Predictions of a model fitted to DFT (not simulated directly)

When C$_{8}$H$_{11}$ClBeMo$_{3}$O$_{5}$P in C2/m is calculated with ML-hybrid DFT (HSE06), the estimated band gap is 2.55 eV.

We ran ML-hybrid DFT (HSE06) on CoRh$_{3}$S$_{2}$ in P4/mmm and found that its estimated band gap is 0.00 eV.

We ran ML-hybrid DFT (HSE06) on As$_{8}$Se$_{10}$SO in R-3m and found that its estimated band gap is 0.93 eV.

When Ca6SrI14 in R-3 is calculated with ML-hybrid DFT (HSE06), the estimated band gap is 4.79 eV.

When SrBiF6 in P-1 is calculated with ML-hybrid DFT (HSE06), the estimated band gap is 1.40 eV.

We ran ML-hybrid DFT (HSE06) on Rb$_{2}$NaPtOF$_{5}$ in I4mm and found that its estimated band gap is 3.89 eV.

When Ac$_{3}$TbB$_{4}$WO$_{15}$ in Pc is calculated with ML-hybrid DFT (HSE06) (remark: 4f levels left out), the estimated band gap is 4.68 eV.

We ran ML-DD-r2SCANH with spin-orbit coupling on ThPtSn in F-43m and found that its estimated band gap is 0.75 eV.

When Gd3YNb2O10 in I-42m is calculated with ML-hybrid DFT (HSE06), the estimated band gap is 1.47 eV.

When PbMnWO6 in P-31c is calculated with ML-hybrid DFT (HSE06), the estimated band gap is 2.03 eV.

When AgCoSe$_{4}$ in P2$_{1}$/c is calculated with ML-hybrid DFT (HSE06), the estimated band gap is 0.00 eV.

When K$_{8}$Mn$_{2}$FeCoBr$_{18}$ in P2$_{1}$/c is calculated with ML-hybrid DFT (HSE06), the estimated band gap is 1.89 eV.

When CuFe$_{2}$Se$_{3}$S in P1 is calculated with ML-hybrid DFT (HSE06), the estimated band gap is 0.12 eV.

When BaLa$_{3}$Nb$_{3}$Pb$_{2}$O$_{15}$ in P-4m2 is calculated with ML-HSEsol, the estimated band gap is 3.33 eV.

We ran ML-hybrid DFT (HSE06) on Fe$_{2}$UO$_{6}$ in C2/m and found that its estimated band gap is 2.76 eV.

When ZrNb$_{2}$O$_{7}$ in C2/c is calculated with ML-hybrid DFT (HSE06), the estimated band gap is 4.38 eV.

When Sr10(O2)(PO4)6 in P-6 is calculated with ML-hybrid DFT (HSE06), the estimated band gap is 4.07 eV.

When BSb in P63mc is calculated with an ML model of an optimally tuned hybrid with spin-orbit coupling, the estimated band gap is 1.22 eV.

When C$_{15}$H$_{11}$FO in P-1 is calculated with ML-hybrid DFT (HSE06), the estimated band gap is 3.40 eV.

When La(OH)Br$_{2}$ in Pmm2 is calculated with ML-hybrid DFT (HSE06), the estimated band gap is 5.03 eV.

When Li$_{4}$Mn$_{3}$I$_{6}$F$_{7}$ in P4$_{2}$/m is calculated with ML-PBE0, the estimated band gap is 1.45 eV.

We ran ML-hybrid DFT (HSE06) on ordered RbKHg$_{0.75}$Cd$_{0.25}$Te in P4mm and found that its estimated band gap is 1.70 eV.

We ran ML-hybrid DFT (HSE06) on Sm2(SeO4)3 in Pbcn (remark: 4f levels left out) and found that its estimated band gap is 6.27 eV.

When ordered Mg$_{0.875}$Cd$_{0.125}$RhON in P1 is calculated with ML-hybrid DFT (HSE06), the estimated band gap is 1.15 eV.